Estimates, from a fitted model

# ML-estimated bandgap [eV]; ML-estimated thermal conductivity [W/(m K)]; ML-estimated melting point [K]; ML-estimated tensile modulus [GPa]; ML-estimated bulk modulus B [GPa]
Na0.6K2.4Bi = 0.34, 0.86, 905, 18, 14.8
La0.85Ce0.15WN3 = 1.35, 4.46, 1863, 190, 166
Na5Al0.12In1.88Te6 = 1.78, 0.65, 871, 21, 18.7
K3Rb2SnAs2.7P0.3 = 0.91, 0.65, 950, 24, 18.3
SmH3 = 2.48, 5.3, 1346, 110, 78
CuGa0.17In0.83Se2 = 1.09, 3.42, 1199, 61, 57
Mn5PbCr6O24 = 1.13, 3.53, 1240, 72, 53
Nd2V2BiS9 = 1.24, 0.80, 1361, 61, 53
Na2In3AgSe6 = 1.81, 0.72, 997, 38, 33.9
YbGd0.05Ce0.95Se3 = 1.15, 0.88, 1717, 77, 68
Ga0.878In0.122As0.1Sb0.9 = 0.59, 5.9, 921, 77, 57
Te0.4S0.6 = 1.69, 1.60, 554, 29, 15.8
Ba0.5Au0.5CuSeF = 1.51, 0.96, 1029, 56, 54
Rb2TaAgSe0.2S3.8 = 2.68, 0.65, 1029, 20, 17.3
PrMg3P3 = 1.11, 3.23, 1669, 100, 61
Mg4.3Ni0.7B3O9F = 4.87, 4.77, 1725, 180, 141
P2Ni3S8 = 1.72, 3.51, 1051, 51, 28.0
RbGeI0.25Cl0.75O6 = 5.02, 1.75, 776, 45, 33.0
CsTaP2 = 1.19, 3.54, 1500, 38, 28.6
Si0.8Ge0.2C = 2.84, 128, 2563, 430, 218
SrCoSO = 1.38, 2.60, 1721, 90, 69
Ga3AlSb4 = 0.97, 13.8, 1000, 79, 56
Tl2Cd3Ni3Se7 = 0.94, 0.78, 1049, 46, 42.1
Nd2ZrSiO7 = 5.31, 1.58, 2215, 180, 144
CsPbBr2.67Cl0.33 = 2.40, 0.260, 800, 19, 15.7
tetragonal Yb0.19Pr0.81PO4 (space group I4_1/amd) = 4.70, 3.86, 1866, 150, 128
LuAgTe2 = 1.20, 0.95, 1355, 55, 45.4
P0.9As0.1 = 0.39, 9.0, 861, 54, 27.4
Al1.9B1.1C0.0003N3 = 5.94, 23.3, 1977, 370, 229
GaBr3O6 = 3.35, 2.05, 542, 37, 23.9
ZrS1.5O0.5 = 2.39, 4.28, 1850, 100, 88
Ga0.06NB0.94 = 5.48, 57, 1751, 390, 203